Predictions of a model fitted to DFT for materials that may not exist (not first-principles results):

compound, functional, remark, n-type barrier height [eV]
TaRu on β-Ga2O3(001), ML-r²SCAN with HSE06 band edges, this method failed a lab check, 0.12
interface between VGe2 and BP(001), ML-r²SCAN with HSE06 band edges, this method failed a lab check, 1.10
interface between VPt and Ge(110), ML-r²SCAN with HSE06 band edges, this method failed a lab check, 0.61
interface between Re and AlGaSb2(110), ML-r²SCAN with HSE06 band edges, this method failed a lab check, 0.28